ML-r²SCAN predicts that a NbB contact to α-Ga2O3(0001) has an interfacial energy of -0.12 J/m^2.
ML-r²SCAN predicts that a Be contact to 6H-SiC(000-1) has an interfacial energy of 2.06 J/m^2.
ML-r²SCAN gives an YIr2 contact to 3C-SiC(001) an interfacial energy of 1.48 J/m^2.
ML-r²SCAN predicts that Yb3Si5 on 3C-SiC(001) has an interfacial energy of 2.03 J/m^2.